Rough figures, taken from calculations and perturbed at random

Ta substituting for Hf paired with a single Al atom replacing Hf at nearest-neighbour distance in ferroelectric orthorhombic HfO2 was studied in approximate HSE06 (remark: some electrons of Al_Hf–Ta_Hf(-6) may be the host's own; Al_Hf–Ta_Hf(-6) may not be converged; some electrons of Al_Hf–Ta_Hf(-8) may be the host's own; Al_Hf–Ta_Hf(-8) may not be converged), where its ε(-6/-8) − E_V equals 5.57 eV. The S_C-Sn_C pair in diamond (C) was studied in approximate HSE06, where its E(+2/+1) − E_VBM equals 2.58 eV. Within approximate HSE06, the Sn_Si-Zr_Si pair in α-quartz SiO2 (P3221) is found to have a transition level above valence band (+1/0) of 0.26 eV. Within approximate HSE06, the Ge_La-V_O complex in hexagonal La2O3 (P-3m1) is found to have a +3/+1 level, VBM-referenced of 3.08 eV. Within approximate HSE06, the As_Si-V_Si complex in 4H-SiC (remark: As_Si–v_Si can rearrange into a lower defect) is found to have a position of the -1/-2 level above the VBM of 1.88 eV. Within approximate HSE06, the Cl_Se-V_Se complex in sphalerite ZnSe (remark: the host may rearrange around Cl_Se–v_Se(+1); the host may rearrange around Cl_Se–v_Se(-1)) is found to have a thermodynamic +1/-1 level above the valence band of 2.11 eV. Calcium in place of one aluminum atom paired with a vacancy on the aluminum site in 2H-AlN was studied in approximate HSE06 (remark: Ca_Al–v_Al(+1) can rearrange into a lower defect; the host may rearrange around Ca_Al–v_Al(+1); the host may rearrange around Ca_Al–v_Al(0); Ca_Al–v_Al can rearrange into a lower defect), where its E(+1/0) − E_VBM equals 1.71 eV. A titanium atom occupying a gallium site next to a vacancy on the oxygen site in beta-Ga2O3 (C2/m) was studied in approximate HSE06, where its position of the +1/0 level above the VBM equals 3.31 eV.